Rough figures, taken from calculations and perturbed at random.

The metastable transition level below conduction band (+1/0) that approximate HSE06 assigns to the P(Si)-P(Si) associate in β-Si3N4 (P63/m, hexagonal) is about 3.13 eV.
Note that the approximate r2SCAN+rVV10 with HSE06 band edges valence offset (film less substrate) for hexagonal CdS(0001)A deposited on rhombohedral Ga2O3(0001) is 1.18 eV.
In this work, the metastable transition level below conduction band (+3/+2) for the V(Al)-N(O) associate in rhombohedral LaAlO3 at the approximate HSE06 level is about 4.01 eV.
The table lists the approximate r2SCAN top of the highest hop in which the guest moves for V(Mo)-mediated Mg(Mo) diffusion in bcc Mo as about 0.94 eV.
The approximate HSE06 number for the binding energy (positive if they attract) (between neutral defects) of the F(N)-Al(Ga) associate in alpha-GaN is 0.42 eV.
The approximate HSE06 number for the transition level above valence band (+2/+1) of Al on Y's site next to Hf on Y's site in cubic Y2O3 (Ia-3) is about 0.12 eV.
Within approximate r2SCAN, the lowest energy found relative to the nearest pair (charge -2, 4.34 Å apart) for the N(O)-Be(Ga) associate in β-Ga2O3 comes to -0.7 eV.
For the Si(As)-B(Ga) associate in ZB GaAs (remark: B_Ga–Si_As(-1) can rearrange into a lower defect), the lowest energy found relative to the nearest pair (charge -1, 4.7 Å apart) expected from approximate r2SCAN is 0.4 eV.
Property: transition level above valence band (+1/0); system: the Si(Ga)-Mg(Ga) associate in β-Ga2O3; approximate r2SCAN value: 0.21 eV.
Q: What is the approximate HSE06 migration barrier (in all three dimensions) for Na(i) migration in rock salt MgO (1+ charge state)? A: 0.01 eV.
Within approximate HSE06, the metastable transition level below conduction band (0/-1) for the Zr(La)-Y(La) associate in A-type La2O3 comes to 0.75 eV.
